{"formula": "β-Al0.5In0.25Ga1.25O3–β-AlGaO3 heterointerface on β-AlGaO3(001)", "xc": "an ML model of a dielectric-dependent hybrid + SOC", "remark": "this method failed a lab check", "valence-band edge of the first layer above that of the second layer [eV]": 0.24}
{"formula": "β-AlGaO3–β-AlIn0.5Ga0.5O3 heterointerface on β-Al0.5In0.25Ga1.25O3(010)", "xc": "an ML model of a dielectric-dependent hybrid + SOC", "remark": "this method failed a lab check", "valence-band edge of the first layer above that of the second layer [eV]": 0.05}
{"formula": "β-AlGaO3–β-(Al0.75Ga0.25)2O3 heterointerface on β-Ga2O3(001)", "xc": "an ML model of a dielectric-dependent hybrid + SOC", "remark": "this method failed a lab check", "valence-band edge of the first layer above that of the second layer [eV]": 0.17}
{"formula": "β-Al0.75In0.25GaO3–β-(Al0.75In0.25)2O3 heterointerface on β-In0.25Ga1.75O3(010)", "xc": "an ML model of a dielectric-dependent hybrid + SOC", "remark": "this method failed a lab check", "valence-band edge of the first layer above that of the second layer [eV]": 0.26}
{"formula": "SrHfO3–Sr0.5Pb0.5ZrO3 heterointerface on LaAl0.5Ga0.5O3(001)", "xc": "an ML model of a dielectric-dependent hybrid + SOC", "remark": "this method failed a lab check", "valence-band edge of the first layer above that of the second layer [eV]": -1.39}
{"formula": "β-Al0.25In0.5Ga1.25O3/β-AlGaO3 on β-AlGaO3(001)", "xc": "an ML model of a dielectric-dependent hybrid + SOC", "remark": "this method failed a lab check", "valence-band edge of the first layer above that of the second layer [eV]": 0.42}
{"formula": "PbZr0.25Sn0.75O3–Sr0.5Pb0.5SnO3 heterointerface on BiScO3(001)", "xc": "an ML model of a dielectric-dependent hybrid + SOC", "remark": "this method failed a lab check", "valence-band edge of the first layer above that of the second layer [eV]": 0.12}
{"formula": "Ba0.5Ca0.5SnO3/PbTiO3 on KNbO3(001)", "xc": "an ML model of a dielectric-dependent hybrid + SOC", "remark": "this method failed a lab check", "valence-band edge of the first layer above that of the second layer [eV]": -1.82}
{"formula": "β-Al1.5In0.25Ga0.25O3/β-AlIn0.5Ga0.5O3 on β-Al1.5Ga0.5O3(001)", "xc": "an ML model of a dielectric-dependent hybrid + SOC", "remark": "this method failed a lab check", "valence-band edge of the first layer above that of the second layer [eV]": -0.39}
{"formula": "AgTa0.75Nb0.25O3–Ba0.5Sr0.5TiO3 heterointerface on SrTiO3(001)", "xc": "an ML model of a dielectric-dependent hybrid + SOC", "remark": "this method failed a lab check", "valence-band edge of the first layer above that of the second layer [eV]": 0.38}
{"formula": "β-(In0.125Ga0.875)2O3–β-(In0.25Ga0.75)2O3 heterointerface on β-Al0.5Ga1.5O3(001)", "xc": "an ML model of a dielectric-dependent hybrid + SOC", "remark": "this method failed a lab check", "valence-band edge of the first layer above that of the second layer [eV]": -0.13}
{"formula": "β-Al0.75In0.5Ga0.75O3–β-(Al0.75In0.25)2O3 heterointerface on β-Al1.5Ga0.5O3(010)", "xc": "an ML model of a dielectric-dependent hybrid + SOC", "remark": "this method failed a lab check", "valence-band edge of the first layer above that of the second layer [eV]": 0.33}
{"formula": "Sr0.5Pb0.5TiO3–NaTa0.5Nb0.5O3 heterointerface on NdGaO3(001)", "xc": "an ML model of a dielectric-dependent hybrid + SOC", "remark": "this method failed a lab check", "valence-band edge of the first layer above that of the second layer [eV]": 1.47}
{"formula": "β-In0.25Ga1.75O3/β-AlGaO3 on β-Al1.5Ga0.5O3(−201)", "xc": "an ML model of a dielectric-dependent hybrid + SOC", "remark": "this method failed a lab check", "valence-band edge of the first layer above that of the second layer [eV]": 0.41}
{"formula": "β-AlGaO3/β-Al0.25In0.5Ga1.25O3 on β-Al0.75In0.5Ga0.75O3(010)", "xc": "an ML model of a dielectric-dependent hybrid + SOC", "remark": "this method failed a lab check", "valence-band edge of the first layer above that of the second layer [eV]": -0.10}
{"formula": "Sr0.5Pb0.5Sn0.75Ti0.25O3–Sr0.5Pb0.5Zr0.5Ge0.5O3 heterointerface on KNbO3(001)", "xc": "an ML model of a dielectric-dependent hybrid + SOC", "remark": "this method failed a lab check", "valence-band edge of the first layer above that of the second layer [eV]": -0.08}
{"formula": "Ca0.5Pb0.5HfO3–PbZr0.75Hf0.25O3 heterointerface on Sr0.5Ca0.5ZrO3(001)", "xc": "an ML model of a dielectric-dependent hybrid + SOC", "remark": "this method failed a lab check", "valence-band edge of the first layer above that of the second layer [eV]": 0.24}
{"formula": "KNb0.5Sb0.5O3–LaLuO3 heterointerface on Sr0.5Pb0.5HfO3(001)", "xc": "an ML model of a dielectric-dependent hybrid + SOC", "remark": "this method failed a lab check", "valence-band edge of the first layer above that of the second layer [eV]": -0.49}
{"formula": "NaNbO3–La0.5Y0.5Al0.75Sc0.25O3 heterointerface on SrTiO3(001)", "xc": "an ML model of a dielectric-dependent hybrid + SOC", "remark": "this method failed a lab check", "valence-band edge of the first layer above that of the second layer [eV]": 0.07}
{"formula": "LaLuO3–PbSnO3 heterointerface on AgNbO3(001)", "xc": "an ML model of a dielectric-dependent hybrid + SOC", "remark": "this method failed a lab check", "valence-band edge of the first layer above that of the second layer [eV]": 0.01}
{"formula": "CaSn0.5Ti0.5O3–NaSbO3 heterointerface on KTaO3(001)", "xc": "an ML model of a dielectric-dependent hybrid + SOC", "remark": "this method failed a lab check", "valence-band edge of the first layer above that of the second layer [eV]": 0.25}
{"formula": "KTa0.75Nb0.25O3/YAl0.5Lu0.5O3 on NdGaO3(001)", "xc": "an ML model of a dielectric-dependent hybrid + SOC", "remark": "this method failed a lab check", "valence-band edge of the first layer above that of the second layer [eV]": -0.30}
{"formula": "Y0.5Bi0.5ScO3–BaSnO3 heterointerface on PrScO3(001)", "xc": "an ML model of a dielectric-dependent hybrid + SOC", "remark": "this method failed a lab check", "valence-band edge of the first layer above that of the second layer [eV]": 1.57}
{"formula": "KNbO3–AgTaO3 heterointerface on BiScO3(001)", "xc": "an ML model of a dielectric-dependent hybrid + SOC", "remark": "this method failed a lab check", "valence-band edge of the first layer above that of the second layer [eV]": -0.34}
{"formula": "β-Al0.75In0.5Ga0.75O3/β-Ga2O3 on β-AlIn0.25Ga0.75O3(001)", "xc": "an ML model of a dielectric-dependent hybrid + SOC", "remark": "this method failed a lab check", "valence-band edge of the first layer above that of the second layer [eV]": 0.14}
{"formula": "PbHfO3–BaSnO3 heterointerface on BaZrO3(001)", "xc": "an ML model of a dielectric-dependent hybrid + SOC", "remark": "this method failed a lab check", "valence-band edge of the first layer above that of the second layer [eV]": 1.08}
{"formula": "KNbO3–SrHf0.25Sn0.75O3 heterointerface on CaZr0.75Ti0.25O3(001)", "xc": "an ML model of a dielectric-dependent hybrid + SOC", "remark": "this method failed a lab check", "valence-band edge of the first layer above that of the second layer [eV]": 0.69}
{"formula": "K0.5Ag0.5NbO3–AgTa0.25Nb0.75O3 heterointerface on KNb0.75Sb0.25O3(001)", "xc": "an ML model of a dielectric-dependent hybrid + SOC", "remark": "this method failed a lab check", "valence-band edge of the first layer above that of the second layer [eV]": -0.33}
{"formula": "Ba0.5Ca0.5Hf0.25Ti0.75O3–PbZr0.75Sn0.25O3 heterointerface on LaInO3(001)", "xc": "an ML model of a dielectric-dependent hybrid + SOC", "remark": "this method failed a lab check", "valence-band edge of the first layer above that of the second layer [eV]": -0.59}
{"formula": "KNbO3–AgNbO3 heterointerface on NaSbO3(001)", "xc": "an ML model of a dielectric-dependent hybrid + SOC", "remark": "this method failed a lab check", "valence-band edge of the first layer above that of the second layer [eV]": -1.04}
{"formula": "Ca0.5Pb0.5ZrO3/Ba0.5Sr0.5Zr0.75Hf0.25O3 on NdGaO3(001)", "xc": "an ML model of a dielectric-dependent hybrid + SOC", "remark": "this method failed a lab check", "valence-band edge of the first layer above that of the second layer [eV]": 1.60}
{"formula": "KTa0.25Nb0.75O3–Ba0.5Ca0.5HfO3 heterointerface on SrTiO3(001)", "xc": "an ML model of a dielectric-dependent hybrid + SOC", "remark": "this method failed a lab check", "valence-band edge of the first layer above that of the second layer [eV]": 0.17}